# Estimates from a network trained on simulations for possibly hypothetical materials (not simulated directly)

ML-r²SCAN+rVV10 run on AsSbSe glass (atomic ratio As:Sb:Se = 31:40:29) (remark: a learned potential made the glass) finished: formation energy = 0.0 eV/atom
ML-r²SCAN+rVV10 run on Lu22.6Ge7.8Si6.7O62.9 glass (remark: a learned potential made the glass) finished: formation energy = -3.2 eV/atom
ML-r²SCAN+rVV10 run on Al36.8La3.2O60 glass (remark: a learned potential made the glass) finished: formation energy = -3.3 eV/atom
ML-r²SCAN+rVV10 run on amorphous Al67N33 at 2.593 g/cm³ (remark: a learned potential made the glass) finished: formation energy = -0.8 eV/atom